Estimates, from a fitted model

# ML-estimated heat of formation [eV/atom]; ML-estimated Debye temperature Θ_D [K]; ML-estimated melting point [K]; ML-estimated bulk modulus K [GPa]
V$_{0.88}$Mo$_{0.12}$O$_{2}$: -2.43, 543, 1587, 140
Sr$_{15}$Pt$_{6}$Pb$_{11}$: -0.72, 174, 1295, 42
sodium tetrafluoridobromate(III): -1.63, 220, 424, 20
Cd$_{3}$Te$_{2}$Br$_{2}$: -0.72, 136, 915, 24
Fe0.9Ni0.1: -0.01, 421, 1644, 150
K$_{2}$Cd$_{2}$SnCl$_{8}$: -1.56, 169, 622, 18
Mg$_{2}$Pt$_{11}$: -0.31, 269, 1820, 230
La$_{5}$Ag$_{3}$: -0.23, 139, 1019, 41
Zr$_{2}$N: -1.41, 417, 2592, 160
YBrO: -3.31, 261, 1657, 43
Zr$_{0.4}$Ti$_{0.6}$: -0.04, 309, 1700, 100
CeCo2Br7: -1.25, 143, 774, 17
Ba$_{0.97}$Sr$_{0.03}$Si$_{2}$: -0.48, 297, 1473, 33
FeGe$_{4}$I$_{2}$O$_{4}$: -1.05, 201, 877, 25
Tm$_{2}$CuPd$_{2}$O$_{8}$: -1.95, 400, 1640, 160
SrP3: -0.73, 301, 1315, 48
MoSO$_{5}$: -1.60, 308, 661, 22
Ag$_{17}$Si$_{4}$: 0.04, 224, 983, 100
LaCaFe2As3: -0.88, 277, 1597, 69
K$_{2}$Ca$_{3}$GeWO$_{5}$: -2.26, 354, 1555, 71
CsIO$_{2}$S$_{2}$: -1.20, 138, 591, 12
Al$_{5}$Tl$_{3}$ZnCl$_{20}$: -1.67, 153, 497, 12
Ti$_{2}$GaPt: -0.73, 301, 1692, 160
Sc$_{4}$Sn$_{11}$: -0.47, 235, 1085, 64
Ba$_{3}$Bi$_{2}$S$_{6}$: -1.47, 208, 1405, 42
Cu$_{9}$Pd$_{13}$: -0.10, 298, 1405, 170
Ca9In3WS13Cl7: -1.86, 257, 1208, 41
Tb$_{6}$Lu$_{4}$Ge$_{6}$O$_{27}$: -3.17, 382, 2049, 120
TbAlS$_{3}$: -1.86, 334, 1441, 80
CsCuS: -0.90, 150, 1042, 17
SrCo$_{6}$Sn$_{3}$: -0.15, 285, 1373, 100
KNbO$_{2}$F$_{2}$: -3.05, 342, 1151, 53